Approximate values: calculated results with some random noise added.

In this work, the VBO (Si − Sr2In2O5) for Sr2In2O5(100) with a Si(100) overlayer at the approximate r2SCAN+rVV10 with HSE06 band edges level is 1.7 eV.
Modelling Si(111) with a MgSe2(100) overlayer with approximate r2SCAN+rVV10 with HSE06 band edges, one finds that the VBO (MgSe2 − Si) is -1.27 eV.
For trigonal SiO2(01-11) with a MgF2(100) overlayer, approximate r2SCAN+rVV10 with HSE06 band edges gives the VBO (MgF2 − SiO2) as -2.3 eV.
The approximate r2SCAN+rVV10 with HSE06 band edges number for the VBO (CaF2 − BaO2) of Fm-3m CaF2(110) on I4/mmm BaO2(001) is about -3.62 eV.
For AlF3(01-12) with a KI(100) overlayer, the approximate r2SCAN+rVV10 with HSE06 band edges VBO (KI − AlF3) is 4.7 eV.
The VBO (ZrO2 − BeSiN2) that approximate r2SCAN+rVV10 with HSE06 band edges assigns to BeSiN2(010) with a t-ZrO2(100) overlayer is -0.74 eV.
Q: What is the approximate r2SCAN+rVV10 with HSE06 band edges VBO (NdScO3 − SrHfO3) for SrHfO3(001) with a NdScO3(001) overlayer (remark: 4f levels left out)? A: about 0.60 eV.
With the approximate r2SCAN+rVV10 with HSE06 band edges functional, the VBO (Cs2O − CuAlO2) for R-3m Cs2O(10-14) on R-3m CuAlO2(01-12) works out to 0.0 eV.
Based on approximate r2SCAN+rVV10 with HSE06 band edges, the VBO (MgMoN2 − BaTiO3) for P63/mmc MgMoN2(10-12) on Amm2 BaTiO3(100) is estimated at about 3.36 eV.
Turning to P-4m2 AlInAs2(100) [zincblende (110)] on Fm-3m LaP(100), the approximate r2SCAN+rVV10 with HSE06 band edges VBO (AlInAs2 − LaP) amounts to about -0.7 eV.
Approximate r2SCAN+rVV10 with HSE06 band edges | Cu2CdSiS4(010) with a ZnSb(001) overlayer | VBO (ZnSb − Cu2CdSiS4) | 1.73 eV
For Ta2O5(110) with a NaYS2(0001) overlayer, the approximate r2SCAN+rVV10 with HSE06 band edges VBO (NaYS2 − Ta2O5) is 1.65 eV.
Modelling MnF2(100) with an orthorhombic SrZrO3(001) overlayer with approximate r2SCAN+rVV10 with HSE06 band edges, one finds that the VBO (SrZrO3 − MnF2) is -1.13 eV.
